ML-r2SCAN+rVV10 gives a KNa7B2Te14As8(0 1 0) slab [Pmc2_1] (from the bulk band edges) an ionization energy of 4.66 eV.
an ML model of a dielectric-dependent hybrid + SOC gives the interface of SrSn0.5Ti0.5O3 with KTaO3 on a (001) SrHf0.75Sn0.25O3 substrate (remark: this method failed a lab check) an electron barrier from the first layer into the second of -1.07 eV.
ML-DFT-r2SCAN gives Nd6GaCo3Bi4B2O24 [P-1] an energy of formation of -2.43 eV/atom.
ML-r2SCAN on a learned potential's paths gives lithium vacancy hopping in Li2CuGe [F-43m] (path: the easiest) a migration barrier of 0.46 eV.
an ML model of the study of a defect (r2SCAN+rVV10, against HSE06's band edges) gives the hydrogen interstitial in bismuth telluride [Pnma] (remark: further charges may be stable) a defect's formation energy in mid-gap, under the growth that favours it of 1.21 eV.
ML-r2SCAN+rVV10 predicts that non-crystalline Zn-Zr-O (cation ratio Zn:Zr = 62:38) (remark: a learned potential made the glass) has a formation energy of -2.55 eV/atom.
ML-DFT-r2SCAN predicts that non-crystalline gallium-phosphorus-tellurium-selenium (8 at.% Ga, 14 at.% P, 22 at.% Te and 56 at.% Se) (remark: a learned potential made the glass) has a static dielectric constant of 17.0.
ML-DFT-r2SCAN predicts that Hf36AuSi17C18 [P-6m2] has a bulk modulus of 174 GPa.
ML-HSE06 + SOC gives the interface of Hg0.6875Cd0.3125Te with Hg0.5Mg0.5Se0.125Te0.875 on a (001) CdTe substrate (remark: this method failed a lab check) a hole barrier from the first layer into the second of 0.40 eV.
ML-DD-RSH-CAM gives Sn on Ge's site in Ge2SeS [P21/m] (remark: further charges may be stable) a transition level above valence band (+1/0) of 0.08 eV.
ML-DFT-HSE06 gives amorphous Ge25As24Se46S5 (remark: a learned potential made the glass) an estimated gap without tail states of 2.05 eV.
ML-DFT-r2SCAN predicts that non-crystalline Si29.6Y6.1Ta2.3O38.5N23.6 (remark: a learned potential made the glass) has an estimated gap with tail states of 3.02 eV.